Surrogate-model predictions

Q: What does ML-r2SCAN+rVV10 give for Im-3m Na(110) on Im-3m Ta(100)?
A: The ideal work of separation (W_sep) is 1.1 J/m².

Q: What does ML-r2SCAN+rVV10 give for bcc W(110) on a cubic NaCl(110) substrate (remark: this method failed a lab check: work of separation)?
A: The ideal work of separation (W_sep) is 0.6 J/m².

Q: What does ML-r2SCAN+rVV10 give for L10 MnPt(101) on a cubic NaCl(100) substrate (remark: this method failed a lab check: work of separation)?
A: The ideal work of separation (W_sep) is 0.4 J/m².

Q: What does ML-r2SCAN+rVV10 give for R-3 Ba2BiSbO6(01-12) on Fm-3m PbSe(110)?
A: The ideal work of separation (W_sep) is 0.9 J/m².

Task: estimate the ML-r2SCAN+rVV10 result for P6/mmm HfB2(11-20) on R-3m Pt2Te3(0001).
Answer: ideal work of separation (W_sep) 1.4 J/m²

Q: What does ML-r2SCAN+rVV10 give for α-MoGe2(001) on a cubic SiC2N4(110) substrate (remark: this method failed a lab check: work of separation)?
A: The ideal work of separation (W_sep) is 0.8 J/m².

Q: What does ML-r2SCAN+rVV10 give for Fm-3m KCl(110) on R-3m CuRhO2(10-14)?
A: The ideal work of separation (W_sep) is 0.5 J/m².

Q: What does ML-r2SCAN+rVV10 give for orthorhombic PtGe(101) on a fcc Ag(100) substrate?
A: The ideal work of separation (W_sep) is 2.1 J/m².

Q: What does ML-r2SCAN+rVV10 give for an Ag(111) coating on zinc blende-type SiC(110) (remark: this method failed its lab check)?
A: The separation work is 1.9 J/m².

Task: estimate the ML-r2SCAN+rVV10 result for Im-3m Na(100) on F-43m AlSb(110) (remark: this method failed a lab check: work of separation).
Answer: ideal work of separation (W_sep) 0.8 J/m²

Task: estimate the ML-r2SCAN+rVV10 result for I4/mcm Zr2Si(001) on Im-3m Mo(100).
Answer: ideal work of separation (W_sep) 4.5 J/m²

Q: What does ML-r2SCAN+rVV10 give for rhombohedral Bi(0001) on a pyrite-type PdSb2(111) substrate?
A: The ideal work of separation (W_sep) is 1.2 J/m².

Q: What does ML-r2SCAN+rVV10 give for R-3m PdCoO2(01-12) on Fm-3m Pd(110)?
A: The ideal work of separation (W_sep) is 2.2 J/m².

Q: What does ML-r2SCAN+rVV10 give for cubic ZrMo2(110) on a hexagonal NiSb(10-10) substrate?
A: The ideal work of separation (W_sep) is 3.6 J/m².

Task: estimate the ML-r2SCAN+rVV10 result for fcc Au(100) on a half-Heusler TaRuSb(110) substrate (remark: this method failed a lab check: work of separation).
Answer: ideal work of separation (W_sep) 2.8 J/m²

Task: estimate the ML-r2SCAN+rVV10 result for cubic LaSb(100) on a hexagonal Hf(10-10) substrate.
Answer: ideal work of separation (W_sep) 2 J/m²

Q: What does ML-r2SCAN+rVV10 give for Pm-3m TbHg(100) on Fm-3m Pd(100)?
A: The ideal work of separation (W_sep) is 4.4 J/m².

Q: What does ML-r2SCAN+rVV10 give for CaCu5-type YCo5(10-10) on a hexagonal Sr(0001) substrate?
A: The ideal work of separation (W_sep) is 2.6 J/m².

Q: What does ML-r2SCAN+rVV10 give for hexagonal V2AlC(0001) on a zinc-blende AlSb(111)A substrate (remark: this method failed a lab check: work of separation)?
A: The ideal work of separation (W_sep) is 3 J/m².

Task: estimate the ML-r2SCAN+rVV10 result for rhombohedral CuRhO2(10-14) on a stannite Cu2CdSnTe4(101) substrate.
Answer: ideal work of separation (W_sep) 1.2 J/m²

Q: What does ML-r2SCAN+rVV10 give for Im-3m Mo(100) on Fm-3m RbBr(100) (remark: this method failed a lab check: work of separation)?
A: The ideal work of separation (W_sep) is 0.4 J/m².

Task: estimate the ML-r2SCAN+rVV10 result for bcc Mo(100) on a pyrochlore Bi2Ru2O7(100) substrate.
Answer: ideal work of separation (W_sep) 3.9 J/m²

Q: What does ML-r2SCAN+rVV10 give for Cmcm BaPd(010) on Fm-3m ScAs(100)?
A: The ideal work of separation (W_sep) is 0.8 J/m².

Q: What does ML-r2SCAN+rVV10 give for cubic LaNi2(100) on a rhombohedral Pd20Te7(11-20) substrate?
A: The ideal work of separation (W_sep) is 2.8 J/m².